Estimated by a model fitted to DFT

crystal, theory, remark, work of separation [J/m²]
film of P4/mbm Ta3B2(100) on R-3m RbDyS2(10-11), surrogate r2SCAN+rVV10, this method failed a lab check: work of separation, 1.73
film of R3m MoS2(0001) on Cmcm InBr(010), surrogate r2SCAN+rVV10, -, 0.3
film of I4/m Ti5Se4(110) on R-3m CsICl2(12-32), surrogate r2SCAN+rVV10, this method failed a lab check: work of separation, 1.34
film of Fm-3m Cu(111) on R-3m SnSb2Te4(0001), surrogate r2SCAN+rVV10, this method failed a lab check: work of separation, 1.18
film of P-3m1 TiTe2(0001) on F-43m InSb(100), surrogate r2SCAN+rVV10, this method failed a lab check: work of separation, 0.32
film of Pm-3m TiIr3(100) on P6_3/mmc PtSn(10-11), surrogate r2SCAN+rVV10, -, 3.67
film of P6_3/m Ti3Se4(10-10) on Pnma ScAlO3(100), surrogate r2SCAN+rVV10, this method failed a lab check: work of separation, 1.47
film of P6/mmm TaB2(10-11) on Im-3m Nb(100), surrogate r2SCAN+rVV10, -, 4.01
film of Pnma TlF3(101) on I4_1/a SrWO4(112), surrogate r2SCAN+rVV10, -, 1.39
film of Fm-3m TaC(100) on P-3m1 SiTe2(0001), surrogate r2SCAN+rVV10, -, 1.12
film of P6_3/mmc Tc(0001) on P-3m1 TiSe2(0001), surrogate r2SCAN+rVV10, -, 1.65
film of Pm-3m MgPd(110) on Pm-3m LaZn(110), surrogate r2SCAN+rVV10, -, 2.08
P6/mmm YCu5(11-21) on I4/mmm Mn2Au(001), surrogate r2SCAN+rVV10, -, 2.66
film of P6_3/mmc MoSe2(0001) on P2/c ZnWO4(110), surrogate r2SCAN+rVV10, -, 0.44
film of Pm-3n V3Si(100) on Pnma HfSi(210), surrogate r2SCAN+rVV10, -, 3.27
C2/c Ta6S(10-1) on Pm-3m LiTl(110), surrogate r2SCAN+rVV10, -, 1.81